A fitted model's guesses for materials that may not exist:

Na2HPO4·H2O (101) surface [P-1, no. 2], from the bulk band edges; ML-DFT-HSE06; IP: 7.45 eV
ZnGeO2 [P1], (100) surface, from the bulk band edges; ML-r2SCAN+U; IP: 5.56 eV
BaMg2ZnSe4 (barium magnesium zinc selenide) [Cmcm, no. 63], (101) face, from the bulk band edges; ML-DFT-HSE06; IP: 5.49 eV
CeNI (001) surface [P4/nmm, no. 129], from the bulk band edges; ML-DFT-r2SCAN; IP: 6.19 eV
ZnSi6P2 (310) surface [I41/amd, no. 141], from the bulk band edges; ML-r2SCAN+rVV10; IP: 5.01 eV
BaCrF5 (barium chromium fluoride) [P212121, no. 19], (001) face, from the bulk band edges; ML-DFT-HSE06; IP: 7.18 eV
lead-tin yellow type I (110) surface [Pbam, no. 55], from the bulk band edges; ML-DFT-r2SCAN; IP: 4.97 eV
LiRuF6 [R-3], (0001) surface, from the bulk band edges; ML-DFT-r2SCAN; IP: 9.63 eV